Properties predicted by machine learning for possibly hypothetical materials.

ML-r2SCAN run on YSc5Ti3 [P63/mcm] finished: shear modulus = 35.4 GPa
ML-r2SCAN run on Co3GaSn2 [P6/mmm] finished: shear modulus = 70 GPa